Crystal  Space group  Functional  Remark  Result
CdZnGeS4  P2_1  ML-r2SCAN and r2SCAN+rVV10  -  electronic dielectric constant 5.37
Sn(100) on La2SiO5(100) (X1 oxyorthosilicate structure)  -  ML-r2SCAN+rVV10  this method failed a lab check  W_sep 0.70 J/m²